Ag5(TaO4)S (P4/nmm, No. 129); ML-r²SCAN; isochoric specific heat at 298 K 0.29 J/(g K)
Sc6Cu9SnPd (P3m1, No. 156); ML-r²SCAN; isochoric specific heat at 298 K 0.38 J/(g K)
LuBiO4 (C2/c, No. 15); ML-r²SCAN; isochoric specific heat at 298 K 0.27 J/(g K)
SnN2O4 (C2/c, No. 15); ML-r2SCAN+rVV10; isochoric specific heat at 298 K 0.57 J/(g K)
K2SrCeF8 (I-4m2, No. 119); ML-r²SCAN; isochoric specific heat at 298 K 0.59 J/(g K)
Cu2MnSrS4 (I-42m); ML-r²SCAN; isochoric specific heat at 298 K 0.46 J/(g K)
YVO4 (P21/c); ML-r²SCAN; isochoric specific heat at 298 K 0.55 J/(g K)
Ba5Br8I2 (P4/n, No. 85); ML-r2SCAN+rVV10; isochoric specific heat at 298 K 0.23 J/(g K)
ScZr (Cmcm, No. 63); ML-r²SCAN; isochoric specific heat at 298 K 0.35 J/(g K)
Cd2YNbO6 (I4/m, No. 87); ML-r²SCAN; isochoric specific heat at 298 K 0.40 J/(g K)
Sr3BiS3Cl3 (Pnma, No. 62); ML-r²SCAN; isochoric specific heat at 298 K 0.35 J/(g K)
Ga3Cu4Si2 (P-62m, No. 189); ML-r²SCAN; isochoric specific heat at 298 K 0.41 J/(g K)